ML estimates

We ran ML-DFT-r2SCAN on Co2WAl (P4/mmm) and found that its maximum plasma frequency is 4.80 eV. When trigonal SrSc<sub>9</sub>Zn<sub>3</sub> (P321) is calculated with ML-DFT-r2SCAN, the maximum plasma frequency is 1.38 eV. We ran ML-DFT-r2SCAN on rhombohedral Ca<sub>3</sub>Ag<sub>8</sub>In (R3m) and found that its maximum plasma frequency is 3.99 eV. When tetragonal Th<sub>3</sub>Ge<sub>2</sub> (P4/mbm) is calculated with ML-DFT-r2SCAN, the maximum plasma frequency is 3.17 eV. We ran ML-DFT-r2SCAN on tetragonal ScTaFeRu (P4mm) and found that its maximum plasma frequency is 3.48 eV. We ran ML-r2SCAN+rVV10 on monoclinic CdHf<sub>2</sub>Te<sub>4</sub> (P2/m) and found that its maximum plasma frequency is 3.57 eV. When trigonal Ir<sub>4</sub>Si<sub>3</sub> (P-3m1) is calculated with ML-DFT-r2SCAN, the maximum plasma frequency is 6.79 eV. When tetragonal Sr<sub>2</sub>Au<sub>3</sub>PdP<sub>4</sub> (P-4m2) is calculated with ML-DFT-r2SCAN, the maximum plasma frequency is 4.06 eV. When tetragonal YTi<sub>5</sub>Al<sub>4</sub> (P4/mmm) is calculated with ML-DFT-r2SCAN, the maximum plasma frequency is 3.16 eV. When orthorhombic HfMoCo<sub>2</sub>Si<sub>2</sub> (Cmc2<sub>1</sub>) is calculated with ML-r2SCAN+rVV10, the maximum plasma frequency is 1.92 eV. When tetragonal Ca<sub>2</sub>Pt<sub>7</sub>AgSi<sub>3</sub> (I-4m2) is calculated with ML-DFT-r2SCAN, the maximum plasma frequency is 3.60 eV. When trigonal Ta<sub>4</sub>In<sub>2</sub>CP (P-3m1) is calculated with ML-DFT-r2SCAN, the maximum plasma frequency is 4.43 eV.